# Neural-network predictions for materials that may not exist (not first-principles results)

| formula | space group | system | theory | HSE06+D4 adsorption energy of sulfur [eV] |
|---|---|---|---|---|
| Al8As7N | F-43m | (110) surface | an ML model of the study of adsorption in HSE06+D4 (starting from r²SCAN's structures) | -0.89 |